Learned estimates of DFT results for real and hypothetical materials:

Calculations on copper(II) gallate [P2_1/m] with ML-DFT-HSE06 yield an estimated band gap of 3.49 eV. With ML-DFT-HSE06, we obtain for Rb2In3Te2P [P21/m] an estimated band gap of 1.27 eV. With ML-DFT-HSE06, we obtain for AgTa2O6 [Pbcn] an estimated band gap of 2.11 eV. Calculations on Al6Sn2Ge3Sb8P2 [I4_1md] with ML-DFT-HSE06 yield an estimated band gap of 0.78 eV. Calculations on ScS2 [P-1] with ML-DFT-HSE06 yield an estimated band gap of 2.09 eV. Calculations on CrAl7O12 [P-1] with ML-DFT-HSE06 yield an estimated band gap of 5.46 eV. With ML-DFT-HSE06, we obtain for Li(H2SO4)3(HSO4) [P1] an estimated band gap of 8.14 eV. With ML-DFT-HSE06, we obtain for Cu2InSiS4 [P-1] an estimated band gap of 1.87 eV. With ML-DFT-HSE06, we obtain for CuNb3F18 [R-3] an estimated band gap of 4.01 eV. Calculations on Mg4ZnSe5 [P21] with ML-DFT-HSE06 yield an estimated band gap of 3.48 eV. With ML-DFT-HSE06, we obtain for Cd14TiSe16 [P-42_1m] an estimated band gap of 1.68 eV. With ML-DFT-HSE06, we obtain for C8H16Cl2S2Se [C2/c] an estimated band gap of 3.39 eV.